# Approximate values from a learned model for materials that may not exist (not calculations)

With ML-r2SCAN, we obtain for CoV2Te4 [C2/m] a volume scaling exponent of the magnetic moment of 0.6.
Calculations on GdCrF$_{6}$ [R-3, #148] with ML-r²SCAN+U yield a volume scaling exponent of the magnetic moment of 0.0.
Calculations on Gd$_{3}$Mn$_{16}$Fe$_{3}$Si$_{11}$ [I4mm, #107] with ML-r2SCAN yield a volume scaling exponent of the magnetic moment of 0.7.
Calculations on Cr$_{2}$GaNi [P6$_{3}$/mmc, #194] with ML-r2SCAN yield a volume scaling exponent of the magnetic moment of 1.2.
Calculations on RuNiBr5 [P321] with ML-r²SCAN+U yield a volume scaling exponent of the magnetic moment of 0.2.
Calculations on CdCo$_{2}$F$_{6}$ [P-31m, #162] with ML-r²SCAN+U yield a volume scaling exponent of the magnetic moment of 0.0.
Calculations on CsRb2Hf5Mn4Au [P-6m2] with ML-r2SCAN yield a volume scaling exponent of the magnetic moment of 0.3.
With ML-r2SCAN, we obtain for Co4CuAl5 [P4/mmm] a volume scaling exponent of the magnetic moment of 3.2.
Calculations on Ti$_{2}$Co$_{5}$PB$_{2}$ [P4/mbm, #127] with ML-r2SCAN yield a volume scaling exponent of the magnetic moment of 2.0.
With ML-r²SCAN+U, we obtain for Mg$_{4}$V$_{3}$O$_{7}$ [C2/m, #12] a volume scaling exponent of the magnetic moment of 0.3.
With ML-r²SCAN+U, we obtain for Zn$_{2}$FeAs$_{3}$O$_{8}$ [R-3m, #166] a volume scaling exponent of the magnetic moment of 0.0.
With ML-r2SCAN, we obtain for TaWCrMn [P2/m, #10] a volume scaling exponent of the magnetic moment of 10.2.
Calculations on Nb6Co6C [Fd-3m] with ML-r2SCAN yield a volume scaling exponent of the magnetic moment of 1.6.
With ML-r2SCAN, we obtain for RuYF6 [Fm-3m] a volume scaling exponent of the magnetic moment of 0.1.
Calculations on Sr$_{2}$CuBrClO$_{2}$ [P2$_{1}$/m, #11] with ML-r²SCAN+rVV10 yield a volume scaling exponent of the magnetic moment of 0.1.
With ML-r2SCAN, we obtain for CoCaRh$_{4}$Se$_{8}$ [Cmcm, #63] a volume scaling exponent of the magnetic moment of 0.5.
With ML-r2SCAN, we obtain for Ba$_{4}$Cu$_{3}$GeO$_{9}$ [P4$_{2}$mc, #105] a volume scaling exponent of the magnetic moment of 0.1.
With ML-r2SCAN, we obtain for IrPd$_{4}$Zn [P4/mmm, #123] a volume scaling exponent of the magnetic moment of 3.4.
Calculations on Fe$_{6}$MoGe [P4/mmm, #123] with ML-r2SCAN yield a volume scaling exponent of the magnetic moment of 1.1.
With ML-r2SCAN, we obtain for Ba3Cu2Ga4 [C2/m] a volume scaling exponent of the magnetic moment of 0.3.
Calculations on Sr$_{10}$Co$_{5}$Ni$_{15}$Sb$_{8}$As$_{12}$ [P3m1, #156] with ML-r2SCAN yield a volume scaling exponent of the magnetic moment of 1.4.
With ML-r2SCAN, we obtain for Nb$_{2}$MnCoIr$_{2}$Al$_{2}$ [P-4m2, #115] a volume scaling exponent of the magnetic moment of 1.5.
Calculations on MgIn$_{2}$FeF$_{6}$ [I4/mmm, #139] with ML-r²SCAN+U yield a volume scaling exponent of the magnetic moment of 0.0.